crystalline Zr3ScC4 deposited on amorphous HfSiO4 was studied in ML-r²SCAN (remark: a learned potential made the glass; this method failed a lab check), where its effective metal work function equals 3.85 eV.
Within ML-r²SCAN+rVV10, CaAl2SiP4 in I-42m is found to have an isotopically pure average lattice thermal conductivity at 300 K (r2SCAN, BTE) of 8.8 W/(m·K).
the interface of LaInO3 with Sr0.5Pb0.5TiO3, (001) orientation, at the in-plane lattice constant of Sr0.5Pb0.5SnO3 was studied in an ML model of a dielectric-dependent hybrid + SOC (remark: this method failed a lab check), where its ΔE_c (Sr0.5Pb0.5TiO3 relative to LaInO3) equals -1.56 eV.
Within ML-r²SCAN, tetragonal Hf2TaCo intermetallic in No. 123 is found to have an estimated energy gap of 0.00 eV.
Y2ZrIr4Ga3 in P-4m2 was studied in ML-r²SCAN, where its K_0 equals 153 GPa.
CoSbSe3 (2L) was studied in ML-r²SCAN+rVV10 (remark: this method failed a lab check), where its work of adhesion equals 0.400 J m-2.
Neutral V_Au in monoclinic La6Y3Bi8P4Au9 in No. 6 (Au-rich limit) was studied in ML-r²SCAN, where its formation energy E_f equals 0.47 eV.
Al3Sc(111) on NbC(110) (rock salt structure) was studied in ML-r²SCAN+rVV10 (remark: this method failed a lab check), where its interfacial work of separation equals 3.60 J m-2.